ML-r2SCAN+rVV10 gives an I4/mmm Ba2ZnN2(101)/P2_12_12 Pd7Se4(010) junction (remark: this method failed a lab check) a work per unit area to separate the interface into two free surfaces of 1.78 J m⁻².
ML-r2SCAN+rVV10 gives a P6_3/mmc Ti2GaN(0001)/Pbcm PbO(100) junction (remark: this method failed a lab check) a work per unit area to separate the interface into two free surfaces of 1.49 J m⁻².